# Predictions of a model fitted to DFT for materials that may not exist (not calculations)

Crystal, Symmetry, Functional, Compression modulus [GPa]
Ag1 Li1 Lu2 Mg8 Te12, F222, ML-DFT (r2SCAN), 39